Surrogate-model predictions

Crystal, Symmetry, Case, Theory, Remark, Result
monoclinic HfO2, -, substitutional Si on the Hf site complexed with a Ni interstitial, ML-HSE, -, pair binding energy for (Si_Hf-Ni_i)⁻ formed from Si_Hf⁻ + Ni_i⁰ (isolated defects minus complex) 1.34 eV
sphalerite (ZnS), -, substitutional As on the S site complexed with a Cl interstitial, ML-estimated HSE, -, pair binding energy for EF at the CBM (isolated defects minus complex) -0.24 eV
ordered Hf0.5Zr0.5O2, Pc, "substitutional Mg on the Zr site complexed with substitutional Ta on the Hf site, an ordered alloy", ML-HSE, shallow levels aren't counted, charge-state transition level (-/+) under the CBM 4.59 eV
4H-SiC, P6_3mc, "As_i migration, q=-1", ML-predicted HSE, -, migration barrier 1.95 eV